Properties predicted by machine learning (not calculations)

ML-r²SCAN+rVV10 gives CaThP$_2$ [R$\bar{3}$m] a shear elastic modulus of 46.7 GPa.